Machine-learning estimates, not calculations

1. antiferrodistortive SrTiO3, complex of the fluorine interstitial and a zinc-for-titanium substitution: ML-DFT-HSE06 (remark: shallow levels aren't counted) (-/0) CTL above the VBM 0.72 eV
2. low quartz (SiO2), complex of the sodium interstitial and a phosphorus-for-silicon substitution: ML-predicted DFT-HSE06 binding energy of the complex (positive means attraction) for P(Si) (q = +1) + Na(i) (q = +1) → (P(Si)-Na(i)) (q = +2) -1.29 eV
3. SiC (F-43m), vanadium migration by the interstitial mechanism, 3C, charge 0: ML-predicted DFT-r2SCAN migration barrier 2.58 eV
4. β-Si3N4, carbon–vacancy pair moving on the nitrogen sublattice, charge state +2: ML-predicted DFT-r2SCAN migration barrier 4.04 eV
5. HfO2 (Pca21), W on Hf's site next to interstitial Li: surrogate DFT-HSE06 (remark: shallow levels aren't counted) (2+/3+) CTL above the VBM 2.92 eV
6. zinc-blende GaAs (F-43m), Re on Ga's site next to Ta on Ga's site: ML-predicted DFT-HSE06 binding energy of the complex (positive means attraction) for Fermi energy at the valence band edge -0.7 eV
7. h-BN (P63/mmc), S on N's site next to Ti on B's site: ML-DFT-HSE06 binding energy of the complex (positive means attraction) for neutral pair from neutral constituents 2.48 eV
8. AlN, vanadium interstitial migration, charge state +3: ML-DFT-HSE06 migration barrier 1.95 eV
9. InGaZnO4 (P2/m), complex of a strontium-for-zinc substitution and a beryllium-for-indium substitution, long-range-ordered alloy: estimated DFT-HSE06 (remark: shallow levels aren't counted) (0/+) CTL above the VBM 0.62 eV
10. rutile GeO2, molybdenum interstitial migration, charge state +2: ML-estimated DFT-r2SCAN migration barrier 1.83 eV
11. rhombohedral LaAlO3, tin interstitial migration, charge state 0: ML-predicted DFT-r2SCAN migration barrier 1 eV
12. anatase TiO2, complex of a titanium antisite on the oxygen site and a beryllium-for-titanium substitution: ML-predicted DFT-HSE06 binding energy of the complex (positive means attraction) for Fermi energy at the conduction band edge 1.09 eV
13. diamond cubic Si (Fd-3m), interstitial Co next to interstitial Cu: surrogate DFT-HSE06 (remark: shallow levels aren't counted) (0/+) CTL above the VBM 0.74 eV
14. θ-Al2O3, tin interstitial migration, charge state +2: ML-DFT-r2SCAN migration barrier 1.18 eV
15. 2H-WSe2 (P63/mmc), La on W's site next to Mo on W's site: ML-estimated DFT-HSE06 binding energy of the complex (positive means attraction) for La(W) (q = 0) + Mo(W) (q = 0) → (La(W)-Mo(W)) (q = 0) 0.04 eV
16. baddeleyite (ZrO2), complex of an indium-for-zirconium substitution and a barium-for-zirconium substitution: estimated DFT-HSE06 binding energy of the complex (positive means attraction) for Ba(Zr) (q = +1) + In(Zr) (q = -1) → (Ba(Zr)-In(Zr)) (q = 0) 0.96 eV
17. GaN, phosphorus interstitial migration, charge state +1: estimated DFT-r2SCAN migration barrier 1.21 eV
18. GaP, sulfur interstitial migration, charge state +2: surrogate DFT-r2SCAN migration barrier 1.41 eV
19. CaF2 (Fm-3m), complex of the lithium interstitial and a hafnium-for-calcium substitution: ML-DFT-HSE06 binding energy of the complex (positive means attraction) for Hf(Ca) (q = +1) + Li(i) (q = +1) → (Hf(Ca)-Li(i)) (q = +2) -0.16 eV
20. bixbyite In2O3 (Ia-3), Be on In's site next to Ga on In's site: ML-predicted DFT-HSE06 (remark: shallow levels aren't counted) (0/+) CTL above the VBM 0.96 eV
21. ZnO, iodine interstitial migration, charge state +1: surrogate DFT-r2SCAN migration barrier 0.6 eV
22. 2H-MoS2 (P63/mmc), complex of the cobalt interstitial and a silicon-for-molybdenum substitution: ML-predicted DFT-HSE06 binding energy of the complex (positive means attraction) for Si(Mo) (q = -1) + Co(i) (q = +1) → (Si(Mo)-Co(i)) (q = 0) 0.81 eV
23. β-Ga2O3 (C2/m), La on Ga's site next to Sr on Ga's site: ML-DFT-HSE06 binding energy of the complex (positive means attraction) for La(Ga) (q = 0) + Sr(Ga) (q = +1) → (La(Ga)-Sr(Ga)) (q = +1) 0.43 eV
24. GaSb, hafnium interstitial migration, charge state +4: surrogate DFT-r2SCAN migration barrier 1.68 eV
25. MgO (Fm-3m), Se on O's site next to interstitial Co: estimated DFT-HSE06 binding energy of the complex (positive means attraction) for neutral pair from neutral constituents 0.39 eV
26. ordered Hf0.5Zr0.5O2 (Pc), complex of a zinc-for-zirconium substitution and a phosphorus-for-zirconium substitution, long-range-ordered alloy: ML-DFT-HSE06 (remark: shallow levels aren't counted) (+/2+) CTL above the VBM 0.53 eV
27. InP, complex of a scandium-for-indium substitution and an arsenic-for-indium substitution: estimated DFT-HSE06 (remark: shallow levels aren't counted) (0/+) CTL above the VBM 0.86 eV
28. ZnTe (F-43m), Ga migration by the interstitial mechanism, zinc-blende, charge +3: ML-predicted DFT-r2SCAN migration barrier 0.97 eV
29. wurtzite BeO, titanium–vacancy pair moving on the beryllium sublattice, charge state 0: ML-predicted DFT-r2SCAN migration barrier 2.73 eV
30. ceria (CeO2) (Fm-3m), Si on Ce's site next to interstitial Fe: surrogate DFT-HSE06 binding energy of the complex (positive means attraction) for Si(Ce) (q = 0) + Fe(i) (q = +2) → (Si(Ce)-Fe(i)) (q = +2) 1.17 eV
31. diamond (C), complex of substitutional palladium and substitutional beryllium: ML-predicted DFT-HSE06 (remark: shallow levels aren't counted) (-/0) CTL above the VBM 2.94 eV
32. ordered zinc-blende In0.5Ga0.5As, hafnium interstitial migration, charge state +2: ML-estimated DFT-HSE06 migration barrier 1.37 eV